Neural-network predictions for materials that may not exist (not simulated directly)

At the ML-DFT (r2SCAN) level, Fe₃Mg [P2₁/m] shows a plasma frequency of 4.84 eV.

At the ML-r²SCAN+rVV10 level, CsTl2LaBr6 [I-42m] shows a predicted band gap of 3.80 eV.

According to ML-DFT (r2SCAN), Y30As2P3C10O10 [C2] has a predicted band gap of 0.00 eV.

At the ML model of a dielectric-dependent hybrid + SOC level, the LaInO₃/BiScO₃ heterojunction, (001) orientation, at the in-plane lattice constant of BaZr₀.₇₅Hf₀.₂₅O₃ (remark: this method failed a lab check) shows a hole barrier from the first layer into the second of -0.52 eV.

According to ML-r²SCAN+D3, Se₃₆As₃₂Te₁₅Ga₁₁Si₆ glass (remark: a learned potential made the glass) has a formation energy of -0.15 eV/atom.

According to ML-hybrid DFT (HSE06), BeCaO₂ [P2₁2₁2₁] (remark: without LO-TO splitting) has a highest zone-center phonon frequency of 949 cm-1.

According to ML-r²SCAN with HSE06's shift, B₀.₄₂Zr₀.₃₂Sr₀.₁₇Si₀.₀₉O₀.₁₉N₀.₉₅ glass (remark: a learned potential made the glass; this method failed a lab check) has a predicted Tauc gap of 3.18 eV.

At the ML-r²SCAN+rVV10 with HSE06 band edges level, Rh(111) on CeO2(111) (fluorite structure) shows an electron barrier of 0.90 eV.

At the ML-r²SCAN+rVV10 level, a VTe₂ contact to ML GaSe shows a unrelaxed work of separation of 0.25 J/m².

According to ML-RPBE, Co₆YGe₆(5 1 0) [C2/m] has an adsorption energy of H by RPBE of -0.56 eV.

At the ML-r²SCANh level, Zn₂CdMg₂₈GeO₃₂ [I4/mmm] shows a formation energy of -2.75 eV/atom.

According to ML-r²SCAN+D3, Se₇₉Ge₁₁Si₁₀ glass (remark: a learned potential made the glass) has a formation energy of -0.16 eV/atom.

According to ML-hybrid DFT (HSE06), Li₁₀B₁₄O₂₅Br₂ [F23] has a predicted band gap of 7.78 eV.

According to ML-DFT (r2SCAN), KMg2InO4 [P2/m] has a static dielectric constant of 10.6.

According to ML-DFT (r2SCAN), AlGe2Si2As [P3m1] has a mean lattice thermal conductivity with one isotope of each element at 300 K by the Boltzmann equation in r2SCAN of 92 W/(m K).

According to ML-r²SCAN with HSE06's shift, SiO₂-TiO₂-B₂O₃ glass (molar ratio 68.4:24.6:7) (remark: a learned potential made the glass; this method failed a lab check) has a predicted Tauc gap of 4.93 eV.